Estimated by a model fitted to DFT

{"compound": "aluminum arsenide", "space_group": "F-43m, cubic", "system": "B hopping between interstitial positions, zinc-blende, q=+3", "method": "ML-HSE06", "migration barrier [eV]": 0.84}
{"compound": "Y2O3", "space_group": "Ia-3", "system": "P migration by the interstitial mechanism, bixbyite, charge +3", "method": "ML-predicted HSE06", "migration barrier [eV]": 1.99}
{"compound": "scandium oxide", "space_group": "Ia-3, cubic", "system": "Ge hopping between interstitial positions, bixbyite, q=+4", "method": "ML-predicted r2SCAN", "migration barrier [eV]": 2}
{"compound": "silicon", "space_group": "Fd-3m, cubic", "system": "Zr hopping between interstitial positions, diamond-cubic, q=0", "method": "ML-r2SCAN", "migration barrier [eV]": 2.18}
{"compound": "zinc sulfide", "space_group": "F-43m, cubic", "system": "vanadium hopping between interstitial positions, zinc-blende, q=+2", "method": "ML-r2SCAN", "migration barrier [eV]": 1.19}
{"compound": "zirconium silicate", "space_group": "I4₁/amd, tetragonal", "system": "Ta hopping between interstitial positions, zircon-type, q=+5", "method": "surrogate r2SCAN", "migration barrier [eV]": 1.11}
{"compound": "GaSb", "space_group": "F-43m", "system": "P migration by the interstitial mechanism, zinc-blende, charge 0", "method": "ML-HSE06", "migration barrier [eV]": 0.57}
{"compound": "ZrO2", "space_group": "P42/nmc", "system": "Na migration by the interstitial mechanism, tetragonal, charge +1", "method": "ML-estimated HSE06", "migration barrier [eV]": 1.99}
{"compound": "calcium fluoride", "space_group": "Fm-3m, cubic", "system": "migration of the Sc_{Ca}–V_{Ca} pair, fluorite-type, q=-1", "method": "estimated r2SCAN", "migration barrier [eV]": 2.44}
{"compound": "titanium nitride", "space_group": "Fm-3m, cubic", "system": "migration of the Zn_{N}–V_{N} pair, rock-salt", "method": "ML-estimated r2SCAN", "migration barrier [eV]": 3.5}
{"compound": "yttrium oxyfluoride", "space_group": "R-3m, rhombohedral", "system": "migration of the Sr_{Y}–V_{Y} pair, rhombohedral, q=-4", "method": "estimated r2SCAN", "migration barrier [eV]": 2.93}
{"compound": "HfO2", "space_group": "P21/c", "system": "vanadium migration by the interstitial mechanism, monoclinic, charge +2", "method": "ML-estimated HSE06", "migration barrier [eV]": 2.97}